Predictions of a model fitted to DFT for real and hypothetical materials:

Bromine replacing tellurium in W3Te2Se4 [P-6m2, hexagonal] (under the most favorable growth conditions for the defect) was studied in ML-r2SCAN+rVV10 with HSE06 band edges (remark: further charges may be stable), where its defect formation energy at mid-gap equals 0.63 eV. The oxygen self-interstitial in AgCuNiSnO4 [P2/m, monoclinic] (under the most favorable growth conditions for the defect) was studied in ML-r2SCAN+rVV10 with HSE06 band edges (remark: further charges may be stable), where its defect formation energy at mid-gap equals 1.32 eV. Within ML-r2SCAN+rVV10 with HSE06 band edges, antisite magnesium on the gallium sublattice in NaMg2GaTe4 [I-42m, tetragonal] (under the most favorable growth conditions for the defect) (remark: further charges may be stable) is found to have a defect formation energy at mid-gap of 0.26 eV. Within ML-r2SCAN+rVV10 with HSE06 band edges, Sm on La's site in La4Sb2Se3 [C2/c] (in the growth that favours it most) (remark: further charges may be stable) is found to have a defect formation energy at mid-gap of 0.14 eV. Within ML-r2SCAN with HSE06 band edges, antisite strontium on the lead sublattice in SrPbS4 [P4/nbm, tetragonal] (under the most favorable growth conditions for the defect) (remark: further charges may be stable) is found to have a defect formation energy at mid-gap of 0.05 eV. Within ML-r2SCAN with HSE06 band edges, fluorine replacing sulfur in MoSeS [Pnma, orthorhombic] (under the most favorable growth conditions for the defect) (remark: further charges may be stable) is found to have a defect formation energy at mid-gap of 1.44 eV. Aluminum replacing magnesium in Mg5ZnO6 [C2/m, monoclinic] (under the most favorable growth conditions for the defect) was studied in ML-r2SCAN with HSE06 band edges (remark: further charges may be stable), where its defect formation energy at mid-gap equals 0.19 eV. An interstitial hydrogen atom in SrTm2O4 [P-6, hexagonal] was studied in an ML model of the study of a defect (r2SCAN, against HSE06's band edges) (remark: further charges may be stable), where its ΔEf of the defect at midgap under optimal growth conditions for its formation equals 0.69 eV.